Estimates, from a fitted model

# ML-estimated band-gap energy [eV]; ML-estimated bulk modulus [GPa]; ML-estimated highest optical mode frequency [cm⁻¹]; ML-estimated thermal conductivity [W/(m K)]; ML-estimated Debye θ [K]
K3Li3SSe4 1.88 21 440 1.09 222
INaO2Sr2 4.45 48 410 1.59 272
Ba2As1.8Sb0.2S5 (#4) 2.11 28 420 0.71 218
Rb0.37Cs1.63ZnSn3Se8 2.07 18 270 0.52 152
BiO8Sb2Sm 3.21 130 770 2.39 395
Nd2Ga4O9 4.36 160 770 6.6 501
Eu2B5ClSe9 2.21 36 820 1.67 221
Br2Ca3Dy2O5 5.36 75 610 2.55 329